Rough figures, taken from calculations and perturbed at random

We ran approximate HSE06 on S substituting for O in monoclinic HfO2 (remark: the host may rearrange around S_O(+6); S_O(+6) may not be converged) and found that its ε(+6/+4) − E_V is 1.6 eV.